Estimates for ideal, clean interfaces

With ML-r2SCAN+rVV10, we obtain for BaZnO₂(011̄2) (P3₁21) covered by AuI(001) (P4₂/ncm) a work of separation per unit area of 0.35 J/m2.
Calculations on ThCl₄(001) (I4₁/amd) covered by CuCrO₂(11̄02) (R3̄m) with ML-r2SCAN+rVV10 yield a work of separation per unit area of 0.76 J/m2.
Calculations on TbAs(100) (Fm3̄m) covered by Mo₃Si(110) (Pm3̄n) with ML-r2SCAN+rVV10 yield a work of separation per unit area of 2.77 J/m2.
With ML-r2SCAN+rVV10, we obtain for TiSi₂(001) (Cmcm) covered by W(100) (Im3̄m) a work of separation per unit area of 4.69 J/m2.